{"formula": "LaMg₉Zn₂", "sg": "No. 141", "xc": "ML-r2SCAN", "hydrostatic bulk modulus [GPa]": 44}
{"formula": "Zr4Nb13B2Ru7", "sg": "P3", "xc": "ML-r2SCAN", "hydrostatic bulk modulus [GPa]": 205}
{"formula": "Y₂Ni₃Cu₅", "sg": "No. 72", "xc": "ML-r2SCAN", "hydrostatic bulk modulus [GPa]": 125}
{"formula": "FeIr₆Au₅", "sg": "No. 62", "xc": "ML-r2SCAN", "hydrostatic bulk modulus [GPa]": 237}
{"formula": "Sc₂TiAl₁₃Re₁₂Bi", "sg": "No. 38", "xc": "ML-r2SCAN", "hydrostatic bulk modulus [GPa]": 185}
{"formula": "La₂Mg₅Nb₂Ir₄Pt₉", "sg": "No. 164", "xc": "ML-r2SCAN", "hydrostatic bulk modulus [GPa]": 158}
{"formula": "NdHf₃Cu₅Si₂", "sg": "No. 139", "xc": "ML-r2SCAN", "hydrostatic bulk modulus [GPa]": 131}
{"formula": "Y₃Sc₆Ni₂Pt", "sg": "No. 79", "xc": "ML-r2SCAN", "hydrostatic bulk modulus [GPa]": 67}
{"formula": "Sr₂Pt₄ZnSi₃", "sg": "No. 115", "xc": "ML-r2SCAN", "hydrostatic bulk modulus [GPa]": 122}
{"formula": "C₂₂H₂₄MnBr₄O₈", "sg": "No. 2", "xc": "ML-r2SCAN+rVV10", "hydrostatic bulk modulus [GPa]": 15}
{"formula": "CaMn₃Ti₄O₁₂", "sg": "No. 164", "xc": "ML-r2SCAN+U", "hydrostatic bulk modulus [GPa]": 189}
{"formula": "Nb₅AlCo₆", "sg": "No. 65", "xc": "ML-r2SCAN", "hydrostatic bulk modulus [GPa]": 196}
{"formula": "Mg₄TlO₂", "sg": "No. 46", "xc": "ML-r2SCAN+rVV10", "hydrostatic bulk modulus [GPa]": 67}
{"formula": "SnN₂F₄", "sg": "No. 2", "xc": "ML-r2SCAN+rVV10", "hydrostatic bulk modulus [GPa]": 10}
{"formula": "HfNiFeSn", "sg": "No. 216", "xc": "ML-r2SCAN", "hydrostatic bulk modulus [GPa]": 153}
{"formula": "Eu₃HfN", "sg": "No. 221", "xc": "ML-r2SCAN", "hydrostatic bulk modulus [GPa]": 50}
{"formula": "C₅H₈O₅Zn", "sg": "No. 14", "xc": "ML-r2SCAN+rVV10", "hydrostatic bulk modulus [GPa]": 21}
{"formula": "ZnBeGeO₄", "sg": "No. 91", "xc": "ML-r2SCAN+U", "hydrostatic bulk modulus [GPa]": 199}
{"formula": "Mg4IrGe", "sg": "R-3m", "xc": "ML-r2SCAN", "hydrostatic bulk modulus [GPa]": 67}
{"formula": "Al2Sn2O7", "sg": "Fdd2", "xc": "ML-r2SCAN+U", "hydrostatic bulk modulus [GPa]": 172}
{"formula": "CaP", "sg": "No. 12", "xc": "ML-r2SCAN+rVV10", "hydrostatic bulk modulus [GPa]": 53}
{"formula": "K₂SnCl₆", "sg": "No. 128", "xc": "ML-r2SCAN+rVV10", "hydrostatic bulk modulus [GPa]": 19}
{"formula": "Fe11Co2Pt3", "sg": "Ia-3", "xc": "ML-r2SCAN", "hydrostatic bulk modulus [GPa]": 194}
{"formula": "ScTi₆Si₃NiN", "sg": "No. 82", "xc": "ML-r2SCAN", "hydrostatic bulk modulus [GPa]": 149}
{"formula": "NaLiSO₄", "sg": "No. 62", "xc": "ML-r2SCAN", "hydrostatic bulk modulus [GPa]": 47}
{"formula": "Sr₂Ni₂In₂Bi", "sg": "No. 10", "xc": "ML-r2SCAN", "hydrostatic bulk modulus [GPa]": 45}
{"formula": "MgTi₂Al₂O₈", "sg": "No. 14", "xc": "ML-r2SCAN", "hydrostatic bulk modulus [GPa]": 126}
{"formula": "Pm47Dy16Zr", "sg": "Cm", "xc": "ML-r2SCAN", "hydrostatic bulk modulus [GPa]": 33}
{"formula": "LaYMg₃Pt₃", "sg": "No. 160", "xc": "ML-r2SCAN", "hydrostatic bulk modulus [GPa]": 83}
{"formula": "Ba3CuTi2O9", "sg": "P63/mmc", "xc": "ML-r2SCAN+U", "hydrostatic bulk modulus [GPa]": 133}
{"formula": "HfTi₃Mn₈", "sg": "No. 156", "xc": "ML-r2SCAN", "hydrostatic bulk modulus [GPa]": 84}
{"formula": "CsFeBV₃O₁₁", "sg": "No. 62", "xc": "ML-r2SCAN+U", "hydrostatic bulk modulus [GPa]": 42}